Surrogate-model predictions

4H-carborundum, B_C–Sn_C complex by ML-predicted HSE06 → binding energy (positive if they attract) (B_C(-1) + Sn_C(+1) → B_C–Sn_C(0)) 1.04 eV
α-Al2O3 [R-3c], Be on Al's site next to Zn on Al's site by estimated HSE06 → binding energy (positive if they attract) (Be_Al(0) + Zn_Al(0) → Be_Al–Zn_Al(0)) 0.56 eV
m-hafnium dioxide, P_O–Sc_Hf complex by ML-predicted HSE06 → binding energy (positive if they attract) (P_O(+7) + Sc_Hf(-1) → P_O–Sc_Hf(+6)) 2.18 eV
tetragonal zirconium oxide [No. 137], interstitial Fe (Fe_i) diffusion, neutral charge state by ML-predicted HSE06 → migration barrier 1.59 eV